Approximate values: calculated results with some random noise added.

Applied to the titanium nitride/gallium phosphide (001) contact (remark: this method failed a lab check: a barrier's change between two contacts on one III–V crystal; this method failed a lab check: a barrier's change between two nitrides or other such compounds on Si or Ge), approximate r²SCAN with HSE06 band edges gives the hole barrier as 1.00 eV.
Approximate r²SCAN+rVV10 with HSE06 band edges puts the hole barrier for arsenic trisulfide (010) (P21/c) with an indium(101) (I4/mmm) overlayer (remark: this method failed a lab check: a barrier's change between two metals on one substrate) at 2.07 eV.
The predicted hole barrier for potassium tetrachloroplatinate (100) (P4/mmm) with a magnesium(10-10) (P63/mmc) overlayer (remark: this method failed a lab check: a barrier's change between two metals on one substrate), using approximate r²SCAN+rVV10 with HSE06 band edges, is 2.44 eV.
Property: hole barrier; system: Ba5Ta4O15(0001) (P-3m1) with a discandium carbide (0001) (P-3m1) overlayer (remark: this method failed a lab check: a barrier's change between two metals on one substrate); approximate r²SCAN+rVV10 with HSE06 band edges value: 3.9 eV.
The value we adopt for the approximate r²SCAN+rVV10 with HSE06 band edges hole barrier of copper scandium oxide (10-10) (P63/mmc) with a vanadium nitride (100) (Fm-3m) overlayer (remark: this method failed a lab check: a barrier's change between two metals on one substrate) is 1.80 eV.
The approximate r²SCAN+rVV10 with HSE06 band edges prediction for the hole barrier of Im-3m Mo(111) on C2/c CaGa4O7(20-1) (remark: this method failed a lab check: a barrier's change between two metals on one substrate) is about 3.58 eV.
Using approximate r²SCAN with HSE06 band edges, we find that the hole barrier for NbGe2 on InAlAs2(001) (remark: this method failed a lab check: a barrier's change between two contacts on one III–V crystal; this method failed a lab check: a barrier's change between two nitrides or other such compounds on Si or Ge) is about 0.84 eV.
Property: hole barrier; system: P4/mmm MnPd(110) on Fm-3m CaF2(110) (remark: this method failed a lab check: a barrier's change between two metals on one substrate); approximate r²SCAN+rVV10 with HSE06 band edges value: 6.82 eV.
